Calculated results with some random noise added

theta-Al2O3, (V_O–V_Al) defect complex / approximate HSE06 / E(3-/2-) - E_VBM 5.79 eV
beta-Ga2O3 in C2/m, Fe on Ga's site next to S on O's site / approximate HSE06 (remark: Fe_Ga–S_O(+6) may not be converged; Fe_Ga–S_O(+5) may not be converged; the host may rearrange around Fe_Ga–S_O(+5); the host may rearrange around Fe_Ga–S_O(+6)) / E(5+/6+) - E_VBM 0.94 eV
monoclinic ZrO2, (Sr_Zr–Cl_O) defect complex / approximate HSE06 (remark: Cl_O–Sr_Zr(+1) has rearranged away from the named sites; the host may rearrange around Cl_O–Sr_Zr(+1)) / E(-/+) - E_VBM 1.29 eV
2H-WSe2, P_Se / approximate HSE06 / E(-/0) - E_VBM 0.18 eV
wurtzite GaN in P63mc, As on N's site next to S on N's site / approximate HSE06 / E(+/2+) - E_VBM 0.23 eV
C-type Y2O3, (Si_Y–Ge_Y) defect complex / approximate HSE06 / E(2+/3+) - E_VBM 0.62 eV
monoclinic HfZrO4 in Pc, (N_O–C_O) defect complex, atomically ordered alloy / approximate HSE06 (remark: a level of C_O–N_O may be missing) / E(3-/-) - E_VBM 4.07 eV
MgO, (V_Mg–Na_Mg) defect complex / approximate HSE06 / E(0/+) - E_VBM 0.02 eV
monoclinic InGaZnO4 in P2/m, (O_i–Sn_Ga) defect complex, atomically ordered alloy / approximate HSE06 (remark: Sn_Ga–O_i(+1) is lower with its parts further apart) / E(-/+) - E_VBM 1.71 eV
hexagonal La2O3 in P-3m1, Hf on La's site next to Y on La's site / approximate HSE06 / E(0/+) - E_VBM 4.8 eV
GaP, (H_i–Te_P) defect complex / approximate HSE06 (remark: Te_P–H_i(+2) is lower with its parts further apart) / E(0/2+) - E_VBM 1.16 eV
cubic CaF2 in Fm-3m, (H_i–O_F) defect complex / approximate HSE06 / E(+/2+) - E_VBM 0.93 eV
GaAs, (Zn_Ga–Ga_As) defect complex / approximate HSE06 / E(0/+) - E_VBM -0.02 eV
zircon-type HfSiO4, (P_Si–B_Si) defect complex / approximate HSE06 / E(+/2+) - E_VBM 0.64 eV
Si, (Mn_i–B_Si) defect complex / approximate HSE06 / E(0/+) - E_VBM 1.12 eV
low quartz (SiO2), O_i / approximate HSE06 / E(-/0) - E_VBM 4.6 eV